| compound | symmetry | system | theory | result |
|---|---|---|---|---|
| CaK₃Ti₂Ta₂O₁₂ | Pn3̄, #201 | neutral O vacancy defect | ML-r2SCAN meta-GGA | M_tot(with vacancy) − M_tot(pristine) -0.099 Bohr magnetons |
| NbV₆W₂ | P3̄m1, #164 | - | ML-r2SCAN meta-GGA | optical reflectivity R at 550 nm 57.3 % |
| YLaO3 | R3c | - | ML-r2SCAN meta-GGA | (k_t²)_max 6.36 % |
| Ca2Mn3O8 | P-1 | - | ML-r2SCAN+U | highest longitudinal-optic mode frequency at the Brillouin zone centre 722 cm⁻¹ |
| Rb2MnF5 | Pnma | - | ML-r2SCAN+U | estimated dE_g/d ln V 0.73 eV |
| HgBeSe₂ | I4̄2d, #122 | - | ML-r2SCAN + spin-orbit coupling | valence-band spin splitting 4.37 meV |
| ordered Ge₁.₅Si₁.₅N₄ | P6̄, #174 | - | ML-HSE06 hybrid DFT | atomic volume 11.3 Å³/atom |
| CuGa2SiO6 | P21/c | - | ML-r2SCAN meta-GGA | cohesive energy of the solid 5.18 eV atom⁻¹ |